Compound; Space group; Case; Theory; Remark; Formation energy with Fermi level at valence band top (charge 0) [eV]
Ba2 Bi1 O6 V1; P-1, No. 2; silicon at the vanadium position, Δμ at the growth limit of lowest defect ΔHf; ML-r²SCAN with HSE06 band edges; further charges may be stable; 1.33
SrZn2(AsO4)2; P21/c; I on O's site, in the growth that favours it most; ML-r²SCAN with HSE06 band edges; further charges may be stable; 2.53
ordered Mg0.25Cd0.75S; P-43m, No. 215; aluminum at the cadmium position, Δμ at the growth limit of lowest defect ΔHf; ML-r²SCAN+rVV10 with HSE06 band edges; further charges may be stable; 0.69
iridium diarsenide; P21/c, No. 14; sulfur at the arsenic position, Δμ at the growth limit of lowest defect ΔHf; ML-r²SCAN with HSE06 band edges; further charges may be stable; 0.86
NbRuSb; F-43m; Sn on Sb's site, in the growth that favours it most; ML-r²SCAN with HSE06 band edges; further charges may be stable; 0.77
Ag1 Ba1 Sc1 Se3; P21/m, No. 11; tungsten at the scandium position, Δμ at the growth limit of lowest defect ΔHf; ML-r²SCAN+rVV10 with HSE06 band edges; further charges may be stable; 1.48
schafarzikite-type MgSb2O4; -; interstitial hydrogen atom, Δμ at the growth limit of lowest defect ΔHf; ML-r²SCAN with HSE06 band edges; further charges may be stable; 1.95
lanthanum disulphide; P21/c, No. 14; chlorine at the sulfur position, Δμ at the growth limit of lowest defect ΔHf; ML-r²SCAN+rVV10 with HSE06 band edges; further charges may be stable; 1.11
Ge1 O6 S2; P21/c, No. 14; nitrogen at the oxygen position, Δμ at the growth limit of lowest defect ΔHf; ML-r²SCAN with HSE06 band edges; further charges may be stable; 3.09
Be1 Hg1 Se2; I-42d, No. 122; europium at the mercury position, Δμ at the growth limit of lowest defect ΔHf; ML-r²SCAN with HSE06 band edges; further charges may be stable; 1.10
YB3O6; P-1; Hf on Y's site, in the growth that favours it most; ML-r²SCAN+rVV10 with HSE06 band edges; further charges may be stable; 2.16
Co2 Ge3 S3; R-3, No. 148; gallium at the sulfur position, Δμ at the growth limit of lowest defect ΔHf; ML-r²SCAN with HSE06 band edges; further charges may be stable; 1.85
zinc orthosilicate; Pnma, No. 62; chlorine at the oxygen position, Δμ at the growth limit of lowest defect ΔHf; ML-r²SCAN with HSE06 band edges; further charges may be stable; 2.96
Sr2CaN2; Ibam; Yb on Ca's site, in the growth that favours it most; ML-r²SCAN+rVV10 with HSE06 band edges; further charges may be stable; 0.49
palladium diphosphide; C2/c, No. 15; selenium at the phosphorus position, Δμ at the growth limit of lowest defect ΔHf; ML-r²SCAN with HSE06 band edges; further charges may be stable; 1.00